Machine-learning estimates, not calculations

{"formula": "tetragonal CdSnP2 (110) covered by orthorhombic BaMgF4 (010)", "xc": "ML-r2SCAN+rVV10", "work of separation per unit area [J m⁻²]": 0.6}
{"formula": "tetragonal Ni3P (100) covered by C15 YRh2 (110)", "xc": "ML-r2SCAN+rVV10", "work of separation per unit area [J m⁻²]": 3.6}
{"formula": "hexagonal InGaO3 (10-12) covered by tetragonal Hf2Si (001)", "xc": "ML-r2SCAN+rVV10", "remark": "this method failed a lab check: work of separation", "work of separation per unit area [J m⁻²]": 4.4}
{"formula": "Pnma Pt3Ge2(001) on P-3m1 MgI2(0001)", "xc": "ML-r2SCAN+rVV10", "remark": "this method failed a lab check: work of separation", "work of separation per unit area [J m⁻²]": 0.2}
{"formula": "P-3m1 TiSe2(0001) on F-43m InP(100)", "xc": "ML-r2SCAN+rVV10", "remark": "this method failed a lab check: work of separation", "work of separation per unit area [J m⁻²]": 0.4}
{"formula": "Ir (111)/LiYF4 (101) interface", "xc": "ML-r2SCAN+rVV10", "remark": "this method failed a lab check: a work of adhesion's change between two substrates", "interface separation energy [J m⁻²]": 0.6}
{"formula": "hexagonal C (0001) covered by CsCl-type TmTl (110)", "xc": "ML-r2SCAN+rVV10", "work of separation per unit area [J m⁻²]": 0.9}
{"formula": "hexagonal CaTa4O11 (10-12) covered by orthorhombic IrSi (101)", "xc": "ML-r2SCAN+rVV10", "remark": "this method failed a lab check: work of separation", "work of separation per unit area [J m⁻²]": 1.8}